{"formula": "tetragonal Ca2Pd3CuSn4", "sg": "P-4m2", "xc": "ML-r2SCAN", "plasmonic quality factor −ε1/ε2 at 633 nm": 1.22}
{"formula": "NdCu2Zn9", "sg": "I41/amd", "xc": "ML-r2SCAN", "plasmonic quality factor −ε1/ε2 at 633 nm": 0.16}
{"formula": "LaHfCu2Bi4", "sg": "P4mm", "xc": "ML-r2SCAN+rVV10", "plasmonic quality factor −ε1/ε2 at 633 nm": 0.01}
{"formula": "cubic NbCo3Cu4Ni4Pt6", "sg": "F-43m", "xc": "ML-r2SCAN", "plasmonic quality factor −ε1/ε2 at 633 nm": 0.28}
{"formula": "tetragonal Ca2GeIr6Au4", "sg": "P4mm", "xc": "ML-r2SCAN", "plasmonic quality factor −ε1/ε2 at 633 nm": 0.22}
{"formula": "La5Pt4Sn", "sg": "P4/mmm", "xc": "ML-r2SCAN", "plasmonic quality factor −ε1/ε2 at 633 nm": 0.12}
{"formula": "tetragonal SrMn2Zn3", "sg": "P4/mmm", "xc": "ML-r2SCAN", "plasmonic quality factor −ε1/ε2 at 633 nm": 0.37}
{"formula": "tetragonal CoBe12", "sg": "I4/mmm", "xc": "ML-r2SCAN", "plasmonic quality factor −ε1/ε2 at 633 nm": 0.04}
{"formula": "hexagonal TbTe4Ga", "sg": "P-62m", "xc": "ML-r2SCAN", "plasmonic quality factor −ε1/ε2 at 633 nm": 0.08}
{"formula": "tetragonal TiNi12Ge3", "sg": "P4/mmm", "xc": "ML-r2SCAN", "plasmonic quality factor −ε1/ε2 at 633 nm": 0.42}
{"formula": "Sc2IrNd3Sn4", "sg": "P-4m2", "xc": "ML-r2SCAN", "plasmonic quality factor −ε1/ε2 at 633 nm": 0.00}
{"formula": "monoclinic Mn3S4", "sg": "C2/m", "xc": "ML-r2SCAN", "plasmonic quality factor −ε1/ε2 at 633 nm": 0.01}
{"formula": "orthorhombic V12CuAl3", "sg": "Pmmm", "xc": "ML-r2SCAN", "plasmonic quality factor −ε1/ε2 at 633 nm": 0.09}
{"formula": "tetragonal Ca2MgSb3Al4", "sg": "P-4m2", "xc": "ML-r2SCAN", "plasmonic quality factor −ε1/ε2 at 633 nm": 0.01}
{"formula": "La8TeSe3SN3", "sg": "Pm", "xc": "ML-r2SCAN", "plasmonic quality factor −ε1/ε2 at 633 nm": 0.02}
{"formula": "orthorhombic Y3Ru2Ga3", "sg": "Cmcm", "xc": "ML-r2SCAN", "plasmonic quality factor −ε1/ε2 at 633 nm": 0.08}
{"formula": "rhombohedral LaNb2AgGe5Pt4Au4", "sg": "R-3m", "xc": "ML-r2SCAN", "plasmonic quality factor −ε1/ε2 at 633 nm": 0.01}
{"formula": "hexagonal Zr5Al7", "sg": "P63/m", "xc": "ML-r2SCAN", "plasmonic quality factor −ε1/ε2 at 633 nm": 0.01}
{"formula": "tetragonal NiPtAuZn", "sg": "P4mm", "xc": "ML-r2SCAN", "plasmonic quality factor −ε1/ε2 at 633 nm": 0.48}
{"formula": "tetragonal SrNi2Ge2", "sg": "P4/nmm", "xc": "ML-r2SCAN", "plasmonic quality factor −ε1/ε2 at 633 nm": 0.73}
{"formula": "cubic Ca3Mg4Ga4", "sg": "I-43m", "xc": "ML-r2SCAN", "plasmonic quality factor −ε1/ε2 at 633 nm": 0.36}
{"formula": "monoclinic Ca2Ir2AlGa3", "sg": "Cm", "xc": "ML-r2SCAN", "plasmonic quality factor −ε1/ε2 at 633 nm": 0.49}
{"formula": "NiIrSi", "sg": "F-43m", "xc": "ML-r2SCAN", "plasmonic quality factor −ε1/ε2 at 633 nm": 0.38}
{"formula": "triclinic V4Zn4GeIr4Ru5", "sg": "P1", "xc": "ML-r2SCAN", "plasmonic quality factor −ε1/ε2 at 633 nm": 0.00}
{"formula": "orthorhombic Y2NiAgAu4", "sg": "Amm2", "xc": "ML-r2SCAN", "plasmonic quality factor −ε1/ε2 at 633 nm": 0.22}
{"formula": "Ni6Ag2P", "sg": "P-62m", "xc": "ML-r2SCAN", "plasmonic quality factor −ε1/ε2 at 633 nm": 0.33}
{"formula": "monoclinic Au5Sb2Sn2", "sg": "C2/m", "xc": "ML-r2SCAN", "plasmonic quality factor −ε1/ε2 at 633 nm": 0.42}
{"formula": "rhombohedral Zr4Mn7Cr", "sg": "R3m", "xc": "ML-r2SCAN", "plasmonic quality factor −ε1/ε2 at 633 nm": 0.05}
{"formula": "tetragonal Sr4Mg3Zr3Ag2", "sg": "P4mm", "xc": "ML-r2SCAN", "plasmonic quality factor −ε1/ε2 at 633 nm": 0.41}
{"formula": "Ti6NiS2", "sg": "P-62m", "xc": "ML-r2SCAN", "plasmonic quality factor −ε1/ε2 at 633 nm": 0.11}
{"formula": "cubic In2NiTeAu2", "sg": "Fm-3m", "xc": "ML-r2SCAN", "plasmonic quality factor −ε1/ε2 at 633 nm": 0.18}
{"formula": "tetragonal Sr2La29Mg2Sc3Pd4", "sg": "P4/nmm", "xc": "ML-r2SCAN", "plasmonic quality factor −ε1/ε2 at 633 nm": 0.62}